Formula	Space group	Case	Functional	Result
ThZnAl2	Cmcm	(010) surface	an ML model of the study of adsorption in HSE06 (starting from r²SCAN's structures)	adsorption energy of CO by HSE06 -1.3 eV
rhombohedral Hf2Zr2Mg2C3 (0001)	No. 166	-	ML-BEEF-vdW, on RPBE's structures	adsorption energy of O by BEEF-vdW -2.2 eV
LaNiSn	Pnma	(001) surface	ML-r²SCAN	adsorption energy of OOH by r2SCAN 1.7 eV
tetragonal SiPd2 (105)	No. 139	-	ML-RPBE	adsorption energy of OH by RPBE -0.4 eV